Estimates, from a fitted model

Columns: ML-estimated enthalpy of formation [eV per atom]; ML-estimated atomic volume [Å³]; ML-estimated incompressibility [gigapascals]; ML-estimated tensile modulus [gigapascals]; ML-estimated melting point [kelvins]
Mg$_{2}$Yb$_{9}$ | -0.07, 36.4, 20.3, 29, 953
IrI2 | -0.17, 30.3, 25.2, 35, 931
Cs$_{3}$GdAs$_{2}$ | -0.82, 41.8, 16.4, 19, 1074
Mo$_{3}$Co | 0.00, 14.42, 265, 290, 1964
ErNbO6Sr2 | -3.42, 13.92, 144, 190, 2673
HfAl$_{0.88}$Zn$_{2.12}$ | -0.40, 16.39, 109, 180, 1482
MoBr5 | -0.57, 30.3, 11.2, 17, 505
Li$_{2}$ZnO$_{2}$ | -1.98, 9.70, 90, 140, 1512